| Crystal | Method | Remark | Formation energy [eV/atom] |
|---|---|---|---|
| In2O3-SnO2-Al2O3 glass (34.1 mol% In2O3 and 20.9 mol% Al2O3, balance SnO2) | ML-r2SCAN+rVV10 | a learned potential made the glass | -2.13 |
| S64Te25Ge11 glass | ML-r2SCAN+rVV10 | a learned potential made the glass | 0.00 |
| Se43Ge22Te21Sb14 glass | ML-r2SCAN+rVV10 | a learned potential made the glass | -0.12 |
| Se34Te28As19W19 glass | ML-r2SCAN+rVV10 | a learned potential made the glass | -0.18 |
| Bi2O3-doped SiO2 glass (8.7 mol% Bi2O3) | ML-r2SCAN+rVV10 | a learned potential made the glass | -2.76 |
| glassy Ca63Ti20Mo17 | ML-r2SCAN | a learned potential made the glass | 0.24 |
| Si42S24Sb18Y16 glass | ML-r2SCAN+rVV10 | a learned potential made the glass | -0.51 |
| WO3-Al2O3-MgO glass (24.2 mol% Al2O3 and 17.4 mol% MgO, balance WO3) | ML-r2SCAN+rVV10 | a learned potential made the glass | -2.61 |